Surrogate-model predictions for real and hypothetical materials (not simulated directly):

the Y3Ge2 (211) surface (space group P4/mbm, #127) was studied in ML-DFT-r2SCAN, where its work function Φ equals 3.32 eV.